These calculated values have been blurred a little, so none is exact

| Compound | Space group | Case | Theory | Remark | Result |
|---|---|---|---|---|---|
| 2H-WSe2 | P63/mmc | O_Se-V_Se complex | approximate HSE06 | - | binding energy at E_F = the valence band's top 0.1 eV |
| HfO2 | Pca21 | nitrogen at an oxygen site paired with a missing oxygen atom | approximate HSE06 | a level of N_O–v_O may be missing | binding energy (positive if they attract) (N_O(-1) + v_O(+2) → N_O–v_O(+1)) 0.64 eV |